Formula; Space group; Case; Functional; Remark; Result
Ti5Te4(110) (I4/m)/La2Si2O7(011) (P21/c) stack, coincidence cell 3; -; -; ML-r2SCAN+rVV10 with HSE06 band edges; this method failed a lab check; electron barrier 3.37 eV
tetragonal Y2Ir5InB2(110); P4/mbm, tetragonal; -; ML-GGA-PBEsol; -; surface energy 2.10 J/m²
Na2Ga3AgHg3S9; Cm; -; ML-HSE06 with spin-orbit coupling where it matters, averaged at 300 K, over all directions; -; mean hole mass in HSE06 1.16 mₑ
Zr4Ti2AgGe; P4/mmm; -; ML-r²SCAN; -; plasma frequency 2.43 eV
1T-Ta2CSe2 homobilayer; -; -; ML-r2SCAN+rVV10; this method failed a lab check; work of separation 0.374 J/m²
GaN channel with a B0.5La0.5O1.29N0.14 dielectric; -; -; ML-r2SCAN with hybrid band edges; "a learned potential made the glass; this method failed a lab check"; electron barrier 2.42 eV
triclinic AlCrIn4Se6S2; P-1, triclinic; -; ML-r²SCAN; -; bulk modulus 32.8 GPa
amorphous Pb-Sc-Ta-O (cation ratio Pb:Sc:Ta = 55:36:9); -; -; ML-HSE; a learned potential made the glass; estimated gap with tail states 3.19 eV
amorphous Pb13.4Hf13.4Al10.4Si6.1O34.6N22.1; -; -; ML-r2SCAN+rVV10; a learned potential made the glass; formation energy -2.22 eV/atom
tetragonal HoRh2B2C; I4/mmm, tetragonal; -; ML-r²SCAN; -; bulk modulus 211 GPa
orthorhombic ordered BaTe0.25Se0.75; Pmmm, orthorhombic; -; ML-HSE; -; electronic permittivity 4.85
triclinic C8H15ClN4O3; P-1, triclinic; at 300 K; ML-r²SCAN; -; isotopically pure lattice thermal conductivity 1.43 W/(m K)